Learned estimates of DFT results for known or invented materials (not first-principles results)

## CaScAlSiO6 [C2], As on Si's site
ML-r²SCAN with HSE06 band edges results
remark: further charges may be stable
(0/−) level relative to the valence band maximum: 4.03 eV